# Estimates from a network trained on simulations for known or invented materials

At the ML-r2SCAN + spin-orbit coupling level, ZrY2Se5 (#50) shows a valence spin splitting of 0.00 meV.
At the ML-DFT (r2SCAN) level, ScB2C (#166) shows a resistivity times mean free path of 17.1 ×10⁻¹⁶ Ω m².
According to ML-DFT (r2SCAN), Sc5CeAs3Se2S2 (#160) has a mean sound speed of 3.59 km/s.
According to ML-DFT (r2SCAN), CeYCoPdC2 (P63/mmc) has a cohesive energy of 5.82 eV/atom.